cubic Mn2O4W (space group No. 227) / ML-HSE06 / estimated least direct gap: 2.38 eV
monoclinic Cl6Cs2Fr2Sn (space group No. 4) / ML-r2SCAN+rVV10 / estimated least direct gap: 3.59 eV
trigonal KSb2TlZn2 (space group No. 164) / ML-r2SCAN+rVV10 / estimated least direct gap: 0.58 eV
Cs2Rb6Al4TlI21 (space group Cm) / ML-HSE06 / estimated least direct gap: 3.99 eV
monoclinic CaO8P2V (space group No. 12) / ML-HSE06 / estimated least direct gap: 3.03 eV
rhombohedral Cd2La2O5 (space group No. 160) / ML-HSE06 / estimated least direct gap: 3.05 eV
tetragonal O10ReTbV2 (space group No. 87) / ML-HSE06 (remark: 4f levels left out) / estimated least direct gap: 3.99 eV
orthorhombic BeMg2Se3 (space group No. 44) / ML-r2SCAN / estimated least direct gap: 3.25 eV
orthorhombic AsGa2GeN3Zn (space group No. 36) / ML-r2SCAN / estimated least direct gap: 1.24 eV
orthorhombic Hf2MgO5 (space group No. 63) / ML-r2SCAN / estimated least direct gap: 5.57 eV
monoclinic Ca2Cs3InO6 (space group No. 12) / ML-r2SCAN / estimated least direct gap: 1.36 eV
monoclinic Ag4B2Se12Tl2Zr (space group No. 9) / ML-HSE06 / estimated least direct gap: 1.35 eV
tetragonal CdMgS4Zn2 (space group No. 121) / ML-r2SCAN / estimated least direct gap: 2.63 eV
monoclinic MoNa2O6Sr2 (space group No. 12) / ML-HSE06 / estimated least direct gap: 3.95 eV
hexagonal Ag6AsCd2P25Sn2 (space group No. 173) / ML-HSE06+D3 / estimated least direct gap: 1.27 eV
TlAgCoBr4 (space group I-4) / ML-HSE06 / estimated least direct gap: 3.51 eV
monoclinic As2K3NaO7 (space group No. 12) / ML-HSE06 / estimated least direct gap: 5.59 eV
trigonal Ag4CaMgS4 (space group No. 164) / ML-HSE06 / estimated least direct gap: 1.70 eV
tetragonal zirconium nitride iodide (ZrNI) (space group No. 129) / ML-r2SCAN+rVV10 / estimated least direct gap: 1.66 eV
tetragonal F23Fr4Na3Pd4Rb2 (space group No. 139) / ML-HSE06 / estimated least direct gap: 2.86 eV
orthorhombic Fe12O19Sm (space group No. 63) / ML-HSE06 (remark: 4f levels left out) / estimated least direct gap: 1.28 eV
RbNbSnSe4 (space group Cc) / ML-HSE06 / estimated least direct gap: 1.52 eV
monoclinic La6O10 (space group No. 12) / ML-r2SCANh / estimated least direct gap: 4.66 eV
rhombohedral CaNi6O7 (space group No. 146) / ML-HSEsol / estimated least direct gap: 4.23 eV
orthorhombic Ca2F15MgO3V3 (space group No. 69) / ML-r2SCAN / estimated least direct gap: 3.37 eV
orthorhombic Cl21Cs4Fe6Tl2 (space group No. 60) / ML-r2SCAN+U+rVV10 / estimated least direct gap: 0.66 eV
NbRbSc2V2O8 (space group P4mm) / ML-SCAN / estimated least direct gap: 0.52 eV
triclinic H12MgN6Na4 (space group No. 1) / ML-HSE06 / estimated least direct gap: 3.51 eV
Pb4Cu(SO4)2(OH)6 (space group P-1) / ML-r2SCAN+U / estimated least direct gap: 2.71 eV
monoclinic Ge2O7Rb6 (space group No. 14) / ML-HSE06 / estimated least direct gap: 4.53 eV
orthorhombic CuLaPbSSe2 (space group No. 63) / ML-r2SCAN+rVV10 / estimated least direct gap: 1.73 eV
tetragonal CsO5PV (space group No. 107) / ML-r2SCAN+U / estimated least direct gap: 2.50 eV